Estimates, from a fitted model

# ML-estimated band gap [electron-volts]; ML-estimated CTE [×10⁻⁶ K⁻¹]; ML-estimated thermal conductivity [W m⁻¹ K⁻¹]
ZrLiCsS3: 2.29 22 0.95
Eu(FeO2)2: 1.04 9 4.41
PrMg2ZnH7: 2.55 16 2.46
LiSb3MnS6: 1.34 16 1.00
Ge0.92Si0.08O2: 5.08 8 9.2
FeIn2O4: 1.98 6.6 7.4
Sn0.86Ca0.14S: 1.21 16 0.73
Tl2Al2P2S9: 2.89 17 0.96
SrYO(FeO3): 2.20 10 3.98
LiHo0.6Fe0.4S2: 1.33 14 1.57
Na2ZnGeS4: 3.22 19 1.60
Cd0.92Cu0.08S (P63mc): 2.21 5.5 4.09
TiCu4O4: 1.80 9 1.52
Nb3TmSr3O12: 4.17 11 1.06
W0.8S0.2O2: 2.13 7.7 5.0
NbNaRb2Se3O11: 3.92 25 1.00
Bi2As3S3I9: 1.62 27 0.409
CeKTe2: 2.02 17 1.42
GaInTe3 (P61): 1.15 11 0.84
CuAl2Se4: 1.75 9 2.37
LuCdRbO3: 3.72 12 2.37
InTl2AlTe4: 1.05 14 0.428
Se2H8ZnCl6: 5.11 30 1.00
MgSiAg2Te4: 1.77 7.4 0.59